# Neural-network predictions for real and hypothetical materials (not calculations)

At the ML-r²SCAN level, an orthorhombic NbTi₅(010) slab in Pmmm shows a work function φ of 4.33 eV.
According to ML-r2SCAN+U, trigonal MoWMgO₆ in P3̄1c (remark: without LO-TO splitting) has a top zone-centre optical mode of 799 cm-1.
At the ML-r2SCAN+rVV10 level, Pb(111) on W2B(101) (CuAl2 structure) (remark: this method failed a lab check) shows a separation work of 2.40 J m-2.
According to ML-r2SCAN+U, triclinic CoMn₂Pb₃Mo₆O₂₄ in P1 has a ΔEf of -1.89 eV atom⁻¹.
At the ML-PBE0 level, monoclinic CuCd₁₅O₄F₂₄ in Cm shows an estimated energy band gap of 3.73 eV.
According to an ML model of the study of a defect (r2SCAN, against HSE06's band edges), the point defect Co_Zr in orthorhombic Zr₃O₃N₂ in Cmcm (remark: further charges may be stable) has a defect formation energy E_f (EF at midgap, most favorable chemical potentials) of 3.75 eV.
According to ML-r²SCAN, the point defect V_Se⁰ in rhombohedral Mg₂Yb₃As₂Se₂ in R3̄m (selenium chemical potential at its upper limit) has an E_f of 5.23 eV.
According to ML-r²SCAN, orthorhombic Ga₃Ir₂Ca in Cmcm has an elastic shear modulus of 46.0 GPa.
According to ML-HSE, cubic Ga₃Ta₃Ca₆SeO₂₀ in Fm3̄m has an estimated energy band gap of 3.99 eV.
According to ML-r2SCAN+U, a monoclinic ZnAs₄O₁₁(111̄) slab in P2₁/c (from the bulk band edges) has an E_vac − E_VBM of 8.81 eV.
According to ML-r2SCAN+rVV10 with HSE06 band edges, the hexagonal Ta₄AlC₃(0001)/tetragonal CuInSe₂(110) interface (remark: this method failed a lab check) has an electron barrier height of -0.35 eV.
At the ML-r²SCAN level, hexagonal VHfN₂ in P6₃/mmc shows a ΔEf of -1.46 eV atom⁻¹.
According to ML-r2SCAN+U, triclinic Cr₂Li₆O₇ in P1̄ has a me* of 10.6 m0.
At the ML-r2SCAN and r2SCAN+rVV10 level, monoclinic Y₂MgTe₂Se₂ in C2 shows a static dielectric constant ε0 of 15.9.
According to ML-r²SCAN, NbSn on amorphous HfO2 (remark: a learned potential made the glass) has a rigid work of separation of 0.58 J m-2.
According to ML-r²SCAN, tetragonal HfMgY₂ in P4/mmm has a bulk modulus of 50.3 GPa.
At the ML model of a dielectric-dependent hybrid+SOC level, the KₓNa₁₋ₓTaO₃ (x = 0.5)–KTaO₃ heterointerface, coherently strained to (001)-oriented SrSnO₃ (remark: this method failed a lab check) shows a valence band discontinuity ΔEv (positive if higher in K₀.₅Na₀.₅TaO₃) of 0.01 eV.
At the ML-HSE level, Rb2Na3Hg2Br4N5O7 in P63/mmc shows an estimated energy band gap of 3.87 eV.
At the ML-r2SCAN+rVV10 level, amorphous Sn48Zn34Ge18 oxide (remark: a learned potential made the glass) shows a Young's modulus E of 108 GPa.
According to ML-r²SCAN, rhombohedral YSr₂N in R3m has a ΔEf of -0.73 eV atom⁻¹.
At the ML-HSE06+SOC level, Ag2HgSiTe2Se2 in Fmm2 shows a hole effective mass of 0.47 m0.
At the ML-r²SCAN level, an orthorhombic Fe₄V₂LaCa₂C₈(111) slab in Cmcm shows a surface energy σ of 1.54 J m-2.
According to ML-r2SCAN+rVV10, tetragonal PbCaCs₂I₆ in I4mm has an estimated energy band gap of 3.29 eV.
At the ML-r²SCAN level, AgSc on amorphous Al2O3 (remark: a learned potential made the glass) shows a rigid work of separation of 3.10 J m-2.
At the ML-r2SCAN+rVV10 with HSE06 band edges level, the tetragonal Zr₅Te₄(100)/tetragonal ZnGeAs₂(110) interface (remark: this method failed a lab check) shows an electron barrier height of 0.58 eV.
At the ML-HSE level, cubic CrBa₂SbO₆ in Fm3̄m shows an estimated energy band gap of 2.83 eV.
At the ML-r2SCAN+D3 level, Ga₁₆Ge₁₆Sb₇Te₆₁ glass (at.%) (remark: a learned potential made the glass) shows an estimated energy gap excluding band tails of 1.03 eV.
At the ML-r2SCAN+rVV10 level, Rh(001) deposited on WB(112) (remark: this method failed a lab check) shows a separation work of 5.11 J m-2.
At the ML-r2SCAN with HSE06 band edges level, Mn on Pb's site in PbMn2O5 in P-1 (in the growth that favours it most) (remark: further charges may be stable) shows a defect formation enthalpy with the Fermi energy at midgap of 1.19 eV.
According to ML-r2SCAN+U, the point defect V_O⁰ in orthorhombic Ni₁₁Zn₂O₁₃ in Immm (oxygen chemical potential at its upper limit) has an E_f of 4.36 eV.
According to ML-r²SCAN, trigonal NiSb₈P₅₆Os₈Ru₇ in P3̄1c has a me* of 0.79 m0.
At the ML-r2SCAN with HSE06's shift level, Ge₂₉As₂₀Te₅₁ glass (at.%) (remark: a learned potential made the glass; this method failed a lab check) shows an estimated Tauc gap of 0.58 eV.